ML-r2SCAN + SOC predicts that BeGeN2 (I-42d) has a valence spin splitting of 0.0 meV.

ML-r2SCAN + SOC gives Mg2InSbO6 (Fm-3m, cubic) a valence spin splitting of 0.0 meV.

ML-r2SCAN + SOC predicts that Pb15H14BrN2O3V (Pc, monoclinic) has a valence spin splitting of 9.8 meV.

ML-r2SCAN + SOC predicts that B9H9NO2 (P-1, triclinic) has a valence spin splitting of 0.0 meV.

ML-r2SCAN + SOC gives ordered CsBr0.25Cl0.75 (Cmmm, orthorhombic) a valence spin splitting of 0.0 meV.

ML-r2SCAN + SOC gives Sr4ZrP4 (P-4, tetragonal) a valence spin splitting of 0.0 meV.

ML-r2SCAN + SOC predicts that CdSb4O9 (P2/c, monoclinic) has a valence spin splitting of 0.0 meV.

ML-r2SCAN + SOC predicts that C23H12OPb2 (C2, monoclinic) has a valence spin splitting of 1.4 meV.

ML-r2SCAN + SOC predicts that LiNpF4 (C2/c, monoclinic) has a valence spin splitting of 0.0 meV.

ML-r2SCAN + SOC gives HgMgS2 (I-42d) a valence spin splitting of 1.8 meV.

ML-r2SCAN + SOC predicts that ordered Sr0.5Ca0.5Te0.75Se0.25 (P2/m, monoclinic) has a valence spin splitting of 0.0 meV.

ML-r2SCAN + SOC predicts that RbGaO2 (Fd-3m, cubic) has a valence spin splitting of 0.0 meV.

ML-r2SCAN + SOC gives MgGeSb2 (I-42d) a valence spin splitting of 5.4 meV.

ML-r2SCAN + SOC gives Ag3BiAl4O12 (P31m) a valence spin splitting of 3.8 meV.

ML-r2SCAN + SOC gives C24H20O10S2 (P-1, triclinic) a valence spin splitting of 0.0 meV.

ML-r2SCAN + SOC predicts that C11H12BrVO4 (P-1, triclinic) has a valence spin splitting of 0.0 meV.

ML-r2SCAN + SOC gives C4H4HgCl2B6 (C2/c, monoclinic) a valence spin splitting of 0.0 meV.

ML-r2SCAN + SOC predicts that K3SiF7 (P4/mbm, tetragonal) has a valence spin splitting of 0.0 meV.

ML-r2SCAN + SOC gives RbNa2ScTl4Cl10 (R-3, rhombohedral) a valence spin splitting of 0.0 meV.

ML-r2SCAN + SOC predicts that Tl2PbTe3O12 (R-3m, rhombohedral) has a valence spin splitting of 0.0 meV.

ML-r2SCAN + SOC predicts that BaCa2SbP (P4mm, tetragonal) has a valence spin splitting of 0.2 meV.

ML-r2SCAN + SOC gives Ag2ZrF6 (P42/mnm, tetragonal) a valence spin splitting of 0.0 meV.

ML-r2SCAN + SOC gives Rb4ThTeI10 (P-1, triclinic) a valence spin splitting of 0.0 meV.

ML-r2SCAN + SOC predicts that Rb2S2 (dirubidium disulfide) (Immm, orthorhombic) has a valence spin splitting of 0.0 meV.